Neural-network predictions.

We ran ML-r2SCAN and r2SCAN+rVV10 on Ti2V4Bi4O17 in C2 and found that its electronic dielectric constant is 7.26.

When orthorhombic RbSc₂HO₃ in No. 71 is calculated with ML-r2SCAN, the me* is 1.55 m_e.

When the (11-20) surface of CsHf2N3 in R3m is calculated with ML-r2SCAN, the valence band maximum below the vacuum level is 2.84 eV.

We ran ML-r2SCAN on a neutral lanthanum vacancy (V_{La}) in triclinic La₄Cu₆MnS₁₀ in No. 2 (La-rich) and found that its defect formation energy is 7.29 eV.

We ran ML-r2SCAN on YPu2Co6Si5 in Cmmm and found that its predicted VBM–CBM gap is 0.00 eV.

We ran ML-HSE06 on SSbP in Cm and found that its predicted VBM–CBM gap is 1.05 eV.

We ran ML-r2SCAN on the (101) face of orthorhombic Ca₂Ta₃In₈B₆C₂ in No. 65 and found that its E_vac − EF is 3.94 eV.

We ran ML-HSE06+SOC on Al0.75Ga0.25As0.8125P0.1875/Al0.6875Ga0.3125Sb on AlP0.8125Sb0.1875(001) (remark: this method failed a lab check) and found that its band offset VBM(first layer) − VBM(second layer) is -1.38 eV.